Task: estimate the ML-HSE06 result for a neutral missing selenium atom in NdAgSe$_2$ (I4$_1$md, #109) (μ_Se at the Se-rich limit).
Answer: ΔE$_f$ 2.64 eV

Q: What does ML-r2SCAN give for Mo$_3$Cr$_5$ (Cmmm, #65)?
A: The formation energy is 0.14 eV per atom.

Q: What does ML-r2SCAN give for Y11PaTa3MoO28 (P2)?
A: The effective mass (holes) is 27.4 m_e.

Q: What does ML-r2SCAN give for the (11-20) surface of CaZn5P4 (R3m)?
A: The E$_{vac}$ − E$_{VBM}$ is 4.39 eV.